Machine-learning estimates, not calculations

ZrO2 [P42/nmc], B hopping via vacancies, tetragonal, on Zr's site, paired with a vacancy of Zr, charge -5; estimated HSE06; migration barrier: 2.21 eV
Ge [Fd-3m], substitutional Ba on the Ge sublattice diffusing with a Ge vacancy carrying total charge +2, diamond-cubic; ML-r2SCAN; migration enthalpy: 2.26 eV
SiC, substitutional O on the C sublattice diffusing with a C vacancy carrying total charge +1, 3C; ML-estimated r2SCAN; activation energy for migration: 4.56 eV
Y2O3, S_O bound to a nearest-neighbour O vacancy [0], bixbyite; estimated HSE06; energy barrier for diffusion (excluding formation): 2.52 eV